compound  functional  remark  metal gate effective work function [eV]
a-Al₂O₃/Y₃Bi interface  ML-r2SCAN meta-GGA  a learned potential made the glass; this method failed a lab check  3.34
a-HfO₂/Mo₃Al interface  ML-r2SCAN meta-GGA  a learned potential made the glass; this method failed a lab check  3.76
crystalline Ru3Ti on amorphous HfO2  ML-r2SCAN meta-GGA  a learned potential made the glass; this method failed a lab check  4.26
crystalline Zr3Ti on amorphous Al2O3  ML-r2SCAN meta-GGA  a learned potential made the glass; this method failed a lab check  3.61